{"formula": "CdGe2As2", "sg": "R-3m", "case": "(01-15) surface", "xc": "ML-RPBE", "work function [eV]": 4.30}
{"formula": "Fd-3m gadolinium titanate (110)/Pmc2_1 AlGaN2(100) [wurtzite (11-20)] interface", "xc": "ML-r2SCAN+rVV10 with HSE06 band edges", "remark": "4f levels left out", "valence offset (film less substrate) [eV]": -1.48}
{"formula": "Ba2O6PtY", "sg": "Fm-3m, No. 225", "xc": "ML-r2SCAN", "shear modulus [GPa]": 75}
{"formula": "InAs1−xPx (x = 0.0625)/Al0.75Ga0.25As0.875P0.125 heterojunction, (001) orientation, at the in-plane lattice constant of GaAs", "xc": "ML-HSE06+SOC", "remark": "this method failed a lab check", "hole barrier from the first layer into the second [eV]": 0.76}
{"formula": "chalcopyrite lithium aluminum telluride", "case": "Br on the Te site", "xc": "ML-r2SCAN+rVV10 with HSE06 band edges", "remark": "further charges may be stable", "transition level above valence band (+1/0) [eV]": 2.15}
{"formula": "monolayer ZrNCl on CuZn(110)", "xc": "ML-r2SCAN+rVV10", "unrelaxed work of separation [J/m²]": 0.28}
{"formula": "Ag7In6Mg3Sr19", "sg": "Fmmm, No. 69", "xc": "ML-r2SCAN", "plasma frequency [eV]": 2.12}
{"formula": "non-crystalline P0.58Si0.36La0.06O2.26", "xc": "ML-r2SCAN+rVV10", "remark": "a learned potential made the glass", "formation energy [eV/atom]": -2.60}
{"formula": "C3Ge3Ti2V4", "sg": "C2/c, No. 15", "xc": "ML-r2SCAN", "estimated band gap [eV]": 0.00}
{"formula": "CoMg2O7Si2", "sg": "P-42_1m, No. 113", "xc": "ML-r2SCAN+U, with HSE06's ε∞", "static dielectric constant": 5.63}
{"formula": "non-crystalline HfAlOxNy (Hf:Al = 73:27, O:N = 50:50)", "xc": "ML-r2SCAN", "remark": "a learned potential made the glass", "static dielectric constant": 21.0}
{"formula": "CrS2", "sg": "P63/mmc", "case": "temperature: 300", "xc": "ML-r2SCAN+D4", "mean lattice thermal conductivity with one isotope of each element at 300 K by the Boltzmann equation in r2SCAN [W/(m K)]": 66}
{"formula": "iridium", "sg": "Fm-3m, No. 225", "case": "isolated Ti impurity", "xc": "ML-r2SCAN", "heat of solution from its element [eV]": -2.86}
{"formula": "R-3m PdCoO2(01-12) contact on Fd-3m lanthanum hafnate (110)", "xc": "ML-r2SCAN+rVV10 with HSE06 band edges", "remark": "this method failed a lab check", "electron barrier [eV]": 3.22}
{"formula": "AlGa3P4", "sg": "P-43m, No. 215", "case": "neutral missing Al atom, Al-rich conditions", "xc": "ML-r2SCAN", "formation energy [eV]": 5.32}
{"formula": "Ga2HfHgSe7(10-1)", "sg": "P2/c, No. 13", "case": "from the bulk band edges", "xc": "ML-HSE06", "ionization potential [eV]": 5.66}
{"formula": "amorphous Al0.9Mg0.1O1.45 on 4H-SiC", "xc": "ML-r2SCAN with hybrid band edges", "remark": "a learned potential made the glass; this method failed a lab check", "electron barrier [eV]": 0.89}
{"formula": "arsenic", "sg": "P2_1/m, No. 11", "xc": "ML-r2SCAN", "static dielectric constant": 11.2}
{"formula": "Cu3TaSe3S", "sg": "R3m", "case": "(10-11) surface", "xc": "ML-r2SCAN", "surface energy [J/m2]": 0.54}
{"formula": "Sm4Cd2PdPtO12", "sg": "P-1", "xc": "ML-r2SCAN, quasi-harmonic to first order", "mean linear thermal expansion at 300 K by r2SCAN [10⁻⁶/K]": 8.0}
{"formula": "Na8GaAl7O16", "sg": "P-3m1", "xc": "ML-HSE06", "estimated band gap [eV]": 5.67}
{"formula": "non-crystalline Ga0.1Ge0.33Se0.57", "xc": "an ML model of a learned potential", "density [g/cm³]": 4.59}
{"formula": "P-4m2 InGaAs2(100) [zincblende (110)]/P2_13 zirconium oxysulfide (100) interface, lattice match 2", "xc": "ML-r2SCAN+rVV10 with HSE06 band edges", "valence offset (film less substrate) [eV]": 1.75}
{"formula": "nickel(001) bonded to titanium carbide (110) (rock salt type)", "xc": "ML-r2SCAN+rVV10", "remark": "this method failed a lab check", "work of separation [J/m²]": 4.91}